# Machine-learning estimates

With ML-r2SCAN, we obtain for melt-quenched amorphous Ge0.15Sb0.21Te0.45S0.19 (remark: a learned potential made the glass) a static relative permittivity of 28.2. Calculations on amorphous Au69Ta21La10 oxide with ML-r2SCAN (remark: a learned potential made the glass) yield a static relative permittivity of 17.4. With ML-r2SCAN, we obtain for melt-quenched amorphous silicon boron oxynitride (B/(Si+B) = 0.05, N/(N+O) = 0.38) (remark: a learned potential made the glass) a static relative permittivity of 5.36. With ML-r2SCAN, we obtain for melt-quenched amorphous Zr0.75Bi0.16Hf0.09O1.92 (remark: a learned potential made the glass) a static relative permittivity of 24.6. Calculations on melt-quenched amorphous aluminum hafnium silicon oxynitride (Hf/(Al+Hf+Si) = 0.33, Si/(Al+Hf+Si) = 0.33, N/(N+O) = 0.15) with ML-r2SCAN (remark: a learned potential made the glass) yield a static relative permittivity of 10.6. Calculations on amorphous Si60Al14P14Mo12 oxide with ML-r2SCAN (remark: a learned potential made the glass) yield a static relative permittivity of 4.75. Calculations on melt-quenched amorphous Ba0.22Te0.4Se0.38 with ML-r2SCAN (remark: a learned potential made the glass) yield a static relative permittivity of 23.3. Calculations on melt-quenched amorphous Nb0.7Hf0.22Pb0.08O2.27 with ML-r2SCAN (remark: a learned potential made the glass) yield a static relative permittivity of 21.4. With ML-r2SCAN, we obtain for melt-quenched amorphous P0.48Se0.52 (remark: a learned potential made the glass) a static relative permittivity of 9.6. With ML-r2SCAN, we obtain for melt-quenched amorphous Ti0.38Nb0.32Ge0.3O2.16 (remark: a learned potential made the glass) a static relative permittivity of 16.8. Calculations on amorphous Si66Al15Ba13Mg6 oxide with ML-r2SCAN (remark: a learned potential made the glass) yield a static relative permittivity of 6.23. With ML-r2SCAN, we obtain for amorphous In98Mg2 oxide (remark: a learned potential made the glass) a static relative permittivity of 15.9. With ML-r2SCAN, we obtain for melt-quenched amorphous B0.46Ti0.22P0.16Si0.16O1.85 (remark: a learned potential made the glass) a static relative permittivity of 5.98. Calculations on amorphous Nb47Ti22W22Zr9 oxide with ML-r2SCAN (remark: a learned potential made the glass) yield a static relative permittivity of 19.6. With ML-r2SCAN, we obtain for melt-quenched amorphous silicon-nitrogen-hydrogen (17 at.% Si, 42 at.% N and 41 at.% H, mass density 2.530 g cm⁻³) (remark: a learned potential made the glass) a static relative permittivity of 6.06. With ML-r2SCAN, we obtain for melt-quenched amorphous Al0.4Si0.35Bi0.25O1.68 (remark: a learned potential made the glass) a static relative permittivity of 9.5. Calculations on amorphous Zn66Zr18Se16 oxide with ML-r2SCAN (remark: a learned potential made the glass) yield a static relative permittivity of 14.9. Calculations on melt-quenched amorphous Sn0.53W0.33Si0.14O2.33 with ML-r2SCAN (remark: a learned potential made the glass) yield a static relative permittivity of 11.1. With ML-r2SCAN, we obtain for amorphous W70Ba24N6 oxide (remark: a learned potential made the glass) a static relative permittivity of 10.5. Calculations on amorphous Sn89Al11 oxide with ML-r2SCAN (remark: a learned potential made the glass) yield a static relative permittivity of 14.2. Calculations on melt-quenched amorphous Sn0.32In0.12S0.56 with ML-r2SCAN (remark: a learned potential made the glass) yield a static relative permittivity of 25.9. With ML-r2SCAN, we obtain for amorphous W54Zn29P17 oxide (remark: a learned potential made the glass) a static relative permittivity of 9.0. Calculations on melt-quenched amorphous Ti0.49Ta0.32Al0.19O2.06 with ML-r2SCAN (remark: a learned potential made the glass) yield a static relative permittivity of 20.3. With ML-r2SCAN, we obtain for melt-quenched amorphous Ge0.54Bi0.39Ti0.07O1.81 (remark: a learned potential made the glass) a static relative permittivity of 15.1. With ML-r2SCAN, we obtain for melt-quenched amorphous Si0.64Zr0.28Ta0.08O2.04 (remark: a learned potential made the glass) a static relative permittivity of 7.39. Calculations on melt-quenched amorphous silicon-nitrogen-hydrogen (71 at.% Si, 5 at.% N and 24 at.% H, mass density 2.060 g cm⁻³) with ML-r2SCAN (remark: a learned potential made the glass) yield a static relative permittivity of 12.6. With ML-r2SCAN, we obtain for amorphous Ge11In8Se57Te24 (remark: a learned potential made the glass) a static relative permittivity of 16.9. With ML-r2SCAN, we obtain for melt-quenched amorphous W0.68Ba0.32O2.36 (remark: a learned potential made the glass) a static relative permittivity of 10.4. With ML-r2SCAN, we obtain for melt-quenched amorphous silicon tungsten oxynitride (W/(Si+W) = 0.18, N/(N+O) = 0.27) (remark: a learned potential made the glass) a static relative permittivity of 6.25. Calculations on amorphous Si63Al20Mg17 oxide with ML-r2SCAN (remark: a learned potential made the glass) yield a static relative permittivity of 5.45. Calculations on amorphous Se96B4 oxide with ML-r2SCAN (remark: a learned potential made the glass) yield a static relative permittivity of 9.7. With ML-r2SCAN, we obtain for amorphous Si24Sn20Ag17S39 (remark: a learned potential made the glass) a static relative permittivity of 19.2.